Estimates, from a fitted model

# ML-estimated optical dielectric constant; ML-estimated melting point T_m [K]
magnesium copper tin telluride (MgCu2SnTe4) is 10 981
Ga0.82Sb1.18O0.3 is 15 826
Au2Ge4O11 is 4.5 1126
zinc silicide (Zn2Si) is 16 991
iron tungsten oxide (Fe2W3O8) is 5.7 1667
Ba2Ga12Zn2O22 is 3.2 1822
neodymium zirconium nitride (NdZr6N9) (Cmcm) is 9 2380
aluminum indium sulfide (Al0.31In0.69S) is 7.4 1060
CdAgAsS4 is 6.3 840
Ge2Nd6NiO14 is 3.9 2107
tantalum nickel oxide (Ta2NiO5) is 5.5 2004
lithium chromium iron oxide (LiCr2FeO8) is 4.8 1009
KAl2Ga3Br16 is 3.1 442
strontium aluminum iron oxide (Sr2AlFeO5) is 3.9 1860
V4CdGa2O14 is 4.2 1255
O3Se3SnW2 is 9 1235